Machine-learning estimates, not calculations

VB2(10-11) [P6/mmm]/MoSe2(0001) [P63/mmc] junction
functional: surrogate r2SCAN+rVV10
remark: this method failed a lab check: work of separation
work of separation (WoS): 0.4 J m-2